Surrogate-model predictions

With ML-estimated HSE06, we obtain for a nearest-neighbor pair of a missing Hf atom and a La_Hf substitution in monoclinic HfO2 a binding energy (Fermi level at the host's own trapped hole's level) of 0.36 eV.
Calculations on N_i(+3) in 4H-SiC with ML-estimated r2SCAN yield a migration barrier of 1.59 eV.
With ML-estimated HSE06, we obtain for B at a site normally held by La with Ge occupying one La site as its nearest neighbour in hexagonal La2O3 (remark: shallow levels aren't counted) a thermodynamic +4/+3 level above the valence band of 0.17 eV.
With surrogate HSE06, we obtain for Re substituting for Al and one F atom in an interstitial position on neighbouring sites in α-Al2O3 (remark: shallow levels aren't counted) a transition level above valence band (0/-1) of 5.17 eV.
With ML-estimated HSE06, we obtain for a nearest-neighbor pair of interstitial K and Sn substituting for Si in α-quartz SiO2 a E_B (neutral) of 2.67 eV.
Calculations on Cl interstitial, q = -1 in germanium with ML-predicted HSE06 yield a migration energy of 1.15 eV.
Calculations on the C_O-W_Zr pair in monoclinic ZrO2 with ML-HSE06 yield a charge-conserving binding energy for C_O(+3) + W_Zr(+1) → C_O–W_Zr(+4) of 0.51 eV.
Calculations on a nearest-neighbor pair of an extra, interstitial Ni atom and F replacing a Se atom in bulk 2H-WSe2 with ML-predicted HSE06 yield a stabilization energy of the pair in F_Se(-1) + Ni_i(0) → F_Se–Ni_i(-1) of 0.55 eV.
With surrogate HSE06, we obtain for a single Lu atom replacing Al and Sc at a site normally held by Al on neighbouring sites in wurtzite AlN in P63mc a pair binding energy (Lu_Al(+1) + Sc_Al(0) → Lu_Al–Sc_Al(+1)) of 0.01 eV.
Calculations on interstitially diffusing Cl [-1] in silicon with ML-estimated r2SCAN yield a long-range migration barrier of 1.13 eV.
Calculations on a complex of P substituting for In and a Na interstitial in zinc-blende InP in F-43m with surrogate HSE06 (remark: shallow levels aren't counted) yield a +3/+2 ionization level above the VBM of 0.49 eV.
Calculations on W interstitial with charge 0 in GaSb (zinc-blende) with surrogate r2SCAN yield a migration barrier of 0.87 eV.
With estimated r2SCAN, we obtain for diffusing Co interstitials carrying total charge +3 in GeO2 in P3121 (α-quartz) a hopping barrier for long-range diffusion of 0.45 eV.
Calculations on interstitial F adjacent to the P_S substitutional defect in bulk 2H-MoS2 with ML-estimated HSE06 yield a neutral-state association energy of 0.16 eV.
With ML-predicted HSE06, we obtain for F on O's site next to Se on O's site in wurtzite BeO in P63mc (remark: shallow levels aren't counted) a transition level above valence band (+3/+2) of 0.43 eV.
Calculations on a Be interstitial next to a Li_i interstitial in β-Ga2O3 with ML-HSE06 (remark: shallow levels aren't counted) yield a E(+3/+1) − E_VBM of 3.64 eV.
With ML-HSE06, we obtain for a nearest-neighbor pair of an extra, interstitial Cr atom and substitutional Zr on the Zn sublattice in ZnTe in F-43m an energy gain upon Zr_Zn(+2) + Cr_i(0) → Zr_Zn–Cr_i(+2) of 0.36 eV.
With ML-estimated HSE06, we obtain for the F_O-Si_O complex in rutile SnO2 a binding energy evaluated at the conduction band's bottom of 0.77 eV.
With ML-estimated HSE06, we obtain for the O_C-Se_C complex in C in Fd-3m a binding energy (positive if they attract) (O_C(0) + Se_C(+2) → O_C–Se_C(+2)) of 2.84 eV.
Calculations on the Mo-on-Y substitution with substitutional Se on the O site as its nearest neighbour in bixbyite Y2O3 with surrogate HSE06 (remark: shallow levels aren't counted) yield a thermodynamic charge transition level (+1/0) from the valence band of 3.87 eV.
Calculations on substitutional B on the N site next to the Ag_B substitutional defect in h-BN in P63/mmc with ML-estimated HSE06 (remark: shallow levels aren't counted) yield a transition level above valence band (+2/+1) of 0.97 eV.
With ML-HSE06, we obtain for the Fe_Ga-Cr_i pair in wurtzite GaN (remark: shallow levels aren't counted) a transition level above valence band (+2/+1) of 1.2 eV.
With estimated HSE06, we obtain for the Be_Ga-P_O complex in InGaZnO4 in P2/m (an ordered alloy) an equilibrium binding energy at mid-gap of 2.57 eV.
With surrogate r2SCAN, we obtain for vacancy-mediated Ti diffusion in ZnSe in F-43m (zinc-blende, on Zn's site, paired with a vacancy of Zn, charge -2) an activation energy for migration of 1.53 eV.